# Estimates from a network trained on simulations for materials that may not exist

## K5AgBr6 (C2/m)
ML-r2SCAN+rVV10 shifted to the HSE06 gap results
theoretical maximum power conversion efficiency of a 0.5 μm thick solar cell from direct absorption: 0.0 %

## CsLaSnSe3S4 (R-3c)
ML-r2SCAN+rVV10 shifted to the HSE06 gap results
theoretical maximum power conversion efficiency of a 0.5 μm thick solar cell from direct absorption: 15.4 %